Approximate values from a learned model (not first-principles results)

[ML-RPBE] (001) orthorhombic Pt2PdU2Rb2S8 surface [Cmcm]: O adsorption energy (RPBE) = 1.5 eV
[ML-RPBE] cubic ZnGaCr4Se8 (zinc gallium chromium selenide) [Im-3m], (211) facet: OOH adsorption energy using the revised PBE functional of Hammer, Hansen and Nørskov = 3.1 eV
[ML-RPBE] cubic Ni2GaSi3 (nickel gallium silicide) [Pn-3m], (221) facet: H adsorption energy (RPBE) = -0.1 eV
[an ML model of the study of adsorption in HSE06+D4 (starting from r²SCAN's structures)] orthorhombic Sr2LaIn3 intermetallic [Cmmm], (131) facet: energy of adsorption of hydrogen from D4-corrected HSE06 = -0.7 eV
[ML-r2SCAN] (310) tetragonal SiCo4 surface [I4/m]: ΔE_NH3* (r2SCAN) = -0.9 eV
[ML-BEEF-vdW, on RPBE's structures] Mg4ZrC5 [I4/m], (100) surface: energy of adsorption Ead of oxygen at the BEEF-vdW level = -1.6 eV
[ML-RPBE] monoclinic Na3Sn intermetallic [C2/m], (20-1) facet: H adsorption energy (RPBE) = 0.2 eV
[ML-RPBE] tetragonal NiCaAu5 intermetallic [I-4m2], (110) facet: CO adsorption energy using the revised PBE functional of Hammer, Hansen and Nørskov = -1.2 eV
[ML-RPBE] tetragonal ZrLiH (zirconium lithium hydride) [P4/nmm], (001) facet: CH3 adsorption energy using the revised PBE functional of Hammer, Hansen and Nørskov = 0.6 eV
[ML-RPBE] (10-11) rhombohedral La4Sb3S surface [R-3m]: O adsorption energy (RPBE) = -1.7 eV
[an ML model of the study of adsorption in HSE06+D4 (starting from r²SCAN's structures)] tetragonal InAl3Sb4 (indium aluminum antimonide) [I-42m], (103) facet: CO adsorption energy (HSE06+D4) = -0.7 eV
[ML-RPBE] tetragonal V5PdPt4 intermetallic [P4/mmm], (110) facet: H adsorption energy (RPBE) = -0.7 eV